Estimated by a model fitted to DFT

surrogate HSE06 gives Cd on the Ca site paired with an O_i interstitial in fluorite CaF2 a stabilization energy of the pair in Cd_Ca(0) + O_i(-2) → Cd_Ca–O_i(-2) of 0.44 eV.

estimated HSE06 predicts that Nb on Hf's site next to Re on Hf's site in monoclinic HfO2 has a neutral complex dissociation energy of 0.13 eV.

ML-HSE06 predicts that substitutional Si on the Al site adjacent to a single Nb atom replacing Al in corundum (Al2O3) has a complex binding energy for total charge -1 of 1.39 eV.

estimated HSE06 predicts that a nearest-neighbor pair of Ti substituting for Hf and a Cd_Hf substitution in Hf0.5Zr0.5O2 in hafnia's polar orthorhombic form, with Hf and Zr in alternate (001) planes has a binding energy with the Fermi level at the host's own trapped hole's level of 0.18 eV.